Machine-learning estimates, not calculations

At the ML-estimated r2SCAN+rVV10 level, BaMg2P2(0001) covered by Co2Si(101) (remark: this method failed a lab check: work of separation) shows a work of separation (WoS) of 2.1 J/m2. At the ML-estimated r2SCAN+rVV10 level, YOF(01-12) covered by Ca3SiO(110) shows a work of separation (WoS) of 0.8 J/m2. At the ML-estimated r2SCAN+rVV10 level, I4/m Zr5Te4(100) on P213 FeSi(110) (remark: this method failed a lab check: work of separation) shows a work of separation (WoS) of 1.9 J/m2. At the ML-estimated r2SCAN+rVV10 level, Be(0001) in contact with zircon-structured YVO4(110) (remark: this method failed a lab check: a work of adhesion's change between two substrates) shows an interfacial cleavage energy of 1 J/m2. At the ML-estimated r2SCAN+rVV10 level, rhombohedral MoS2(0001) covered by RuAl(111) (remark: this method failed a lab check: work of separation) shows a work of separation (WoS) of 1.7 J/m2. At the ML-estimated r2SCAN+rVV10 level, NaCl(110) covered by CsPbCl3(110) shows a work of separation (WoS) of 0.3 J/m2. At the ML-estimated r2SCAN+rVV10 level, Mo2GaC(0001) covered by TiGa3(101) shows a work of separation (WoS) of 4.2 J/m2. According to ML-estimated r2SCAN+rVV10, ScNbO4(110) covered by Pd2Si(10-10) (remark: this method failed a lab check: work of separation) has a work of separation (WoS) of 0.9 J/m2. According to ML-estimated r2SCAN+rVV10, P6/mmm TaB2(0001) on Fm-3m CoSi2(110) has a work of separation (WoS) of 4.9 J/m2. According to ML-estimated r2SCAN+rVV10, PtTe(0001) covered by Co2B(101) has a work of separation (WoS) of 1.7 J/m2. At the ML-estimated r2SCAN+rVV10 level, P-3m1 La2O3(0001) on Fm-3m K2PdCl6(110) shows a work of separation (WoS) of 0.6 J/m2. According to ML-estimated r2SCAN+rVV10, Y2BiO2(103) covered by YZn(100) has a work of separation (WoS) of 1.8 J/m2. According to ML-estimated r2SCAN+rVV10, Pm-3m HoHg(111) on I4/mmm WSi2(110) has a work of separation (WoS) of 2.9 J/m2. At the ML-estimated r2SCAN+rVV10 level, LiCl(100) covered by LuNbO4(010) shows a work of separation (WoS) of 0.9 J/m2. At the ML-estimated r2SCAN+rVV10 level, P42/n Zr3Ge(100) on P4/mmm MnPd(001) shows a work of separation (WoS) of 3.4 J/m2. At the ML-estimated r2SCAN+rVV10 level, V8N(100) covered by Ti2C(110) shows a work of separation (WoS) of 5.8 J/m2.